# Neural-network predictions

[ML-r²SCAN+rVV10 shifted to the HSE06 gap] Sr₄Li₂CaTl₂Cl₁₈ (P2₁, No. 4): Abbe number = 17.5
[ML-r²SCAN+rVV10 shifted to the HSE06 gap] C₁₄H₈As₆Pt₂ (C2/m, No. 12): Abbe number = 8.1
[ML-r²SCAN+U shifted to the HSE06 gap] Ca₂ZrSiPb₂F₁₆ (Cc, No. 9): Abbe number = 57.8
[ML-r²SCAN+U shifted to the HSE06 gap] CsLi₃Fe(C₂O₄)₃ (C2/c, No. 15): Abbe number = 35.6
[ML-r²SCAN+rVV10 shifted to the HSE06 gap] Fr₂NaInCl₆ (Fm3̄m, No. 225): Abbe number = 41.1
[ML-r²SCAN shifted to the HSE06 gap + SOC] CaZr2UCd2Pb2O14 (C2/m): Abbe number = 14.4
[ML-r²SCAN+rVV10 shifted to the HSE06 gap] C₆H₆N₄O₃Np (P2₁/m, No. 11): Abbe number = 19.9
[ML-r²SCAN shifted to the HSE06 gap] SrLu₂CuO₅ (Pnma, No. 62): Abbe number = 27.1
[ML-r²SCAN+U shifted to the HSE06 gap] K2CrV3O10 (P21/c): Abbe number = 19.2
[ML-r²SCAN shifted to the HSE06 gap] AgZn2TaS4 (P-42m): Abbe number = 9.8
[ML-r²SCAN shifted to the HSE06 gap] Ba₈Zr₇AuO₂₃ (R3̄, No. 148): Abbe number = 21.7
[ML-r²SCAN shifted to the HSE06 gap] LiAcNpO₅ (C2/c, No. 15): Abbe number = 30.4
[ML-r²SCAN+U shifted to the HSE06 gap] ZnCrP₂O₇ (P1̄, No. 2): Abbe number = 67
[ML-r²SCAN shifted to the HSE06 gap] Li3AsSe3 (P213): Abbe number = 7.6
[ML-r²SCAN+rVV10 shifted to the HSE06 gap] ZnS₂O₆Cl₂ (P3̄, No. 147): Abbe number = 54.5
[ML-r²SCAN shifted to the HSE06 gap] He₂La₁₇Zn₂PN₂₀ (P1̄, No. 2): Abbe number = 9.6
[ML-r²SCAN+rVV10 shifted to the HSE06 gap] Rb2Ca3Cl8 (C2/m): Abbe number = 48.7
[ML-r²SCAN shifted to the HSE06 gap] Na₃DyPdF₈ (P1, No. 1): Abbe number = 53.7
[ML-r²SCAN+rVV10 shifted to the HSE06 gap] CsCaF3 (Pm-3m): Abbe number = 92
[ML-r²SCAN shifted to the HSE06 gap] LaTa₃O₉ (C2, No. 5): Abbe number = 28.0
[ML-r²SCAN shifted to the HSE06 gap] Ba₃Cd₂HgPb₆F₂₄ (P3, No. 143): Abbe number = 37.8
[ML-r²SCAN+rVV10 shifted to the HSE06 gap] PtO(SeO₄) (P2₁2₁2₁, No. 19): Abbe number = 10.7
[ML-r²SCAN shifted to the HSE06 gap] ordered Rb₀.₅Li₀.₅CdF₃ (C2/c, No. 15): Abbe number = 70
[ML-r²SCAN shifted to the HSE06 gap] LuAsO₃ (P2₁/m, No. 11): Abbe number = 29.6
[ML-r²SCAN shifted to the HSE06 gap] Pr₂CF₂ (P3̄m1, No. 164): Abbe number = 7.7
[ML-r²SCAN+rVV10 shifted to the HSE06 gap] BaSn2Br6 (C2/m): Abbe number = 12.7
[ML-r²SCAN+rVV10 shifted to the HSE06 gap] C₁₀H₂₂Br₂N₂ (C2/c, No. 15): Abbe number = 50.2
[ML-r²SCAN+rVV10 shifted to the HSE06 gap] PbAl₂Ge₂O₈ (P3̄, No. 147): Abbe number = 41.2
[ML-r²SCAN shifted to the HSE06 gap] Mg3Be6Zn3Te8S4 (Pmn21): Abbe number = 14.7
[ML-r²SCAN+U shifted to the HSE06 gap] ZnCo(SO₃)₂ (P422, No. 89): Abbe number = 40.3
[ML-r²SCAN+rVV10 shifted to the HSE06 gap] CsLuMgS₃ (Cmcm, No. 63): Abbe number = 20.9
[ML-r²SCAN shifted to the HSE06 gap] ordered K₀.₅Na₀.₅Al₃H₆S₃ (R3̄m, No. 166): Abbe number = 26.5